# Properties predicted by machine learning for real and hypothetical materials (not calculations)

CsBiGeO4 in P2_1/m; ML-DFT-r2SCAN; electron density-of-states effective mass 2.7 m_e
a-Al0.57Hf0.28Zr0.15O0.77N0.63; ML-r²SCAN with HSE06's shift (remark: a learned potential made the glass; this method failed a lab check); refractive index (633 nm) 2.174
ScP3Au2 in Pmc2_1; ML-DFT-r2SCAN; minimum plasma frequency 1.29 eV
Hf2NSe2 in R-3m; ML-r²SCAN+rVV10; atomization energy per atom 6.38 eV/atom
CsKInSnSe6 in C2/m, (112) surface, from the bulk band edges; ML-DFT-r2SCAN; conduction band minimum below the vacuum level 3.88 eV
LiCaBrI2 in P2_1/m; ML-r²SCAN+SOC; k-linear spin-splitting coefficient of the valence band 0.0000 eV Å
VMo7 in P-6m2; ML-DFT-r2SCAN; mean ε2 over 800–2500 nm (interband only, no Drude term) 29.8
V3WMo4 in P4/mmm; ML-DFT-r2SCAN; first (lowest) plasmon energy 11.2 eV